Surrogate-model predictions for materials that may not exist (not simulated directly).

1. Ba3Sr2Zn5Ag10P10 (Cm), at 300 K: ML-r²SCAN+rVV10 isotopically pure lattice thermal conductivity 0.98 W/(m K)
2. Se12H8Br2O4S (C2/c): ML-r²SCAN+rVV10 electron effective mass 1.54 electron masses
3. CsCrF4 (P21/c): ML-r²SCAN+U (remark: without LO-TO splitting) highest zone-center phonon 630 cm⁻¹
4. Ba2BiZrO6 (barium bismuth zirconium oxide) (P-1), (1 1 1) surface plane: ML-DFT (PBEsol) work function 4.17 eV
5. Rb4ThMo4O16 (rubidium thorium molybdenum oxide) (C2/c), Sm_Th defect: ML-DD-RSH-CAM (remark: further charges may be stable; 4f levels left out) transition level above valence band (0/-1) 2.68 eV
6. ZrTiO4·H2O (Pbca): ML-DFT (r2SCAN) formation energy -2.68 eV per atom
7. CaAgAs (calcium silver arsenide) (Pnma): ML-DFT (r2SCAN) hole mass 0.223 m_e
8. SiGe with an amorphous Nd0.6B0.4O1.09N0.27 overlayer: ML-r²SCAN with hybrid band edges (remark: a learned potential made the glass; this method failed a lab check; 4f levels left out) electron barrier 2.18 eV